Estimated by a model fitted to DFT

{"compound": "PbTe(111) grown on BaMg2As2(0001)", "method": "estimated r2SCAN+rVV10", "ideal work of separation [J/m^2]": 0.73}